Rough figures, taken from calculations and perturbed at random

A defect pair of a N atom occupying an O lattice site and a N atom occupying an O lattice site (N(O)–N(O)) in o-hafnium(IV) oxide (No. 29) was studied in approximate hybrid DFT (HSE06), where its transition level ε(+2/+1) measured down from the CBM equals 4.01 eV.
Within approximate hybrid DFT (HSE06), a defect pair of an Al atom occupying a Hf lattice site and a C atom occupying an O lattice site (Al(Hf)–C(O)) in ordered Hf0.5Zr0.5O2 (No. 7) (ordered mixed crystal) is found to have a pair binding energy for Al(Hf)[−1] + C(O)[−2] ⇌ (Al(Hf)-C(O))[−3] (positive if bound) of -0.77 eV.
Within approximate hybrid DFT (HSE06), As on Si's site next to P on Si's site in 4H-SiC (P63mc) is found to have a pair binding energy for neutral pair from neutral constituents (positive if bound) of 0.57 eV.
Interstitial Zn diffusion in Al2O3 (aluminum(III) oxide) (No. 12) (θ-phase, q=+2) was studied in approximate hybrid DFT (HSE06), where its migration energy (Em) parallel to [0 1 0] equals 0.98 eV.
A defect pair of a substitutional Sn atom and a F interstitial defect (Sn(Si)–F(i)) in Si (elemental silicon) was studied in approximate hybrid DFT (HSE06), where its transition level ε(+1/−1) measured from the VBM equals 1.24 eV.